README: all listed values are machine-learned estimates of what the stated method would give and should not be cited as calculations or measurements. Some random noise has been added.

In the estimated r2SCAN description of an interstitial Pt atom at the boundary between Si(001) and a film of MoN (rock salt) (remark: an idealized interface), the energy of segregation (dopant at the optimal interface site minus dopant in the semiconductor) is -0.91 eV.
Note on Te on a host lattice site where Li (bcc) meets Si(111) (remark: an idealized interface): segregation energy (best interface site versus semiconductor bulk, negative values favour pile-up) with estimated r2SCAN is -3.07 eV.
If estimated r2SCAN+rVV10 is used for the Rh(001)/lithium niobate-structured LiNbO3(11-20) stack with an amount of P equivalent to 1 ML between the layers (remark: this method failed a lab check: a work of adhesion's change between two substrates), the resulting work of separation after relaxation is 0.4 J/m2.
Entry for a layer of Pt(001) on a substrate of O-terminated delafossite-structured PdCoO2(0001) with B at a coverage of 1.00 ML sandwiched between them (remark: not checked against measurements): estimated r2SCAN relaxed separation work (lower of the values for leaving the impurity on the film or on the substrate) = about 3.82 J/m2.
Estimated HSE06 predicts the complex binding energy (neutral defects, isolated defects minus complex) for a chlorine–chlorine defect pair (Cl_i–Cl_i) in diamond-cubic germanium to be about 0.0 eV.
For the impurity-modified work of separation of TiSi-terminated Mn5Si3-structured Ti5Si3(0001) covered first with 4.2 atoms of N per square nanometre and then with Al(111) (remark: not checked against measurements), estimated r2SCAN yields 2.1 J/m2.
If estimated r2SCAN is used for Mo(110) deposited over F at a dose of 6.9e14 cm^-2 on B-type pentoxide-structured Nb2O5(111) (remark: not checked against measurements), the resulting work of adhesion (energy per area to part the interface into relaxed surfaces, leaving the impurity where the energy is lower) is 0.7 J/m2.
In the case of CrB-structured NbB(010) coated with Al3Sc(111), with O at 0.25 monolayer coverage at the boundary (remark: not checked against measurements), the relaxed separation work from estimated r2SCAN is about 2.7 J/m2.
Note that the estimated HSE06 trap binding energy (last interstitial only, all species neutral, positive if trapped) for S at an interstitial site bound to a vacancy with two As on neighbouring lattice sites in diamond-cubic Ge (Fd-3m, #227) is 2.5 eV.
For N on O's site next to interstitial Fe in α-quartz SiO2 (P3221), we find the estimated HSE06 pairing energy for neutral pair from neutral constituents (energy cost of separating the pair) to be 5.4 eV.
The estimated r2SCAN relaxed work of separation (cost per unit area of detaching the film, with the impurity on the more favourable face) for the Ni(001)/TaN(001) (rock salt type) junction incorporating an amount of S equivalent to 3/4 ML (remark: not checked against measurements) is 1.30 J/m2.
This section concerns an extra Na atom between lattice sites attached to a single As2V defect in diamond cubic Si (Fd-3m) (remark: all defects neutral), whose interstitial trapping energy in estimated HSE06 is 2.2 eV.
Modelling the AgMg(110)/aluminium diboride-structured ScB2(10-11) junction incorporating 9.6e14 B atoms per square centimetre (remark: not checked against measurements) with estimated r2SCAN, one finds that the relaxed interfacial work of separation is 1.80 J/m2.
Evaluating the complex binding energy (neutral defects, positive = bound) for a nearest-neighbor Ti(Si)–Ga(Si) pair in Si with estimated HSE06 gives about 0.5 eV.
With the estimated r2SCAN functional, the relaxed interfacial work of separation for the Ag(111)/MnP-structured NiGe(111) interface with 8.6 atoms of F per square nanometre (remark: not checked against measurements) works out to about 0.50 J/m2.
For Si on Zn's site next to Zr on Zn's site in ZnTe (F-43m), estimated HSE06 gives the binding energy of the complex for neutral defects (isolated defects minus complex) as 0.6 eV.
For a single N interstitial where Cr meets Si(001) (remark: an idealized interface), the interface segregation energy (referenced to the dopant inside the semiconductor, negative if the best interface site attracts it) expected from estimated r2SCAN is about -1.5 eV.
The entry for interstitial Ti at the Ge(110) face beneath a layer of Hf3Ge2 (remark: an idealized interface) records the estimated r2SCAN interface segregation energy (lowest-energy interface site minus semiconductor bulk site) as about -2.79 eV.
